crystal, symmetry, system, method, remark, result
CaCu2P2O8, P-3, (0001) surface plane, ML-r²SCAN, -, VBM depth below vacuum 6.0 eV
AlAu4Cu2, I4/mmm, -, ML-r²SCAN, -, ΔHf -0.1 eV per atom
HgLaPSe, P3m1, -, ML-r²SCAN, -, high-frequency dielectric constant ε∞ (r2SCAN) 10
Fd-3m YIr2(110) on I4/mmm Sr2ZnN2(001), -, -, ML-r²SCAN+rVV10 with HSE06 band edges, this method failed a lab check, barrier height ΦBn 0.4 eV
amorphous Ti80Si15Sc5 oxide, -, -, ML-r²SCAN+rVV10, a learned potential made the glass, per-atom formation energy -3.3 eV per atom
Pa2Ba3Se8, C2/m, "Pa and Ba on each other's sites, charge: 0", ML-r²SCAN+rVV10, -, antisite pair formation energy (nearby sites) 1.5 eV
K2Ru3Ge5, Ibam, -, ML-r²SCAN, -, ΔHf -0.2 eV per atom
SiO2-BaO-Ta2O5 glass (molar ratio 47.7:36:16.3), -, -, ML-r²SCAN, a learned potential made the glass, low-frequency dielectric constant 11